Approximate values from a learned model (not simulated directly).

When YAg4Co8 (space group I4/mmm) is calculated with ML-r2SCAN, the Drude plasma frequency is 4.22 eV. We ran ML-r2SCAN on MoMn12Sc3 (space group P4/mmm) and found that its Drude plasma frequency is 2.43 eV. When YTi3 (space group Pm-3m) is calculated with ML-r2SCAN, the Drude plasma frequency is 2.95 eV. When Mg8Ir4B (space group Fd-3m) is calculated with ML-r2SCAN, the Drude plasma frequency is 3.12 eV. When Y5W2C7 (space group P4_2/mmc) is calculated with ML-r²SCAN, from the Fermi surface, the mean plasma energy ħω_p is 2.09 eV. We ran ML-r²SCAN, from the Fermi surface on Gd3Pd4Mg4 (space group Immm) and found that its mean plasma energy ħω_p is 3.46 eV. We ran ML-r2SCAN on Pt5InSb (space group P4/mmm) and found that its Drude plasma frequency is 3.03 eV. When Mg8In2Bi (space group C2/m) is calculated with ML-r2SCAN, the Drude plasma frequency is 5.71 eV. We ran ML-r2SCAN on Ca4IrPd (space group C2/c) and found that its plasma energy ħω_p (r2SCAN) is 2.69 eV. When Cu6FeGeSe8 (space group F-43m) is calculated with ML-r2SCAN, the Drude plasma frequency is 2.33 eV. When La8CoRh5 (space group I-4) is calculated with ML-r2SCAN, the Drude plasma frequency is 1.97 eV. When Mg5Au2Sn2 (space group Cmce) is calculated with ML-r2SCAN, the Drude plasma frequency is 4.61 eV. We ran ML-r2SCAN on Ga2Fe7Co3Si8 (space group P2_1/c) and found that its Drude plasma frequency is 1.81 eV. When MnNi2Rh (space group P3m1) is calculated with ML-r2SCAN, the Drude plasma frequency is 4.38 eV. When Mg9Zn5Ni20Pt6 (space group R3) is calculated with ML-r2SCAN, the Drude plasma frequency is 3.01 eV. When IrPd2Fe5 (space group I4/mmm) is calculated with ML-r2SCAN, the Drude plasma frequency is 5.16 eV.